Estimated by a model fitted to DFT

P42/mnm CrO2(110) covered by Pnnm CuSe2(001)
functional: ML-estimated r2SCAN+rVV10
work of interfacial separation: 1.13 J m⁻²